Estimated by a model fitted to DFT

{"compound": "3C-SiC", "system": "vacancy-mediated zirconium diffusion on the silicon sublattice, doubly negative", "method": "ML-r2SCAN meta-GGA", "migration barrier [eV]": 3.83}
{"compound": "zinc-blende Si₀.₅Ge₀.₅", "space_group": "F-43m", "system": "pair made of the manganese interstitial and germanium-site magnesium, long-range-ordered alloy", "method": "surrogate HSE06 hybrid DFT", "pairing energy (energy released on pairing) for (Mg(Ge)-Mnᵢ)⁻ formed from Mg(Ge)²⁻ + Mnᵢ⁺ [eV]": 1.21}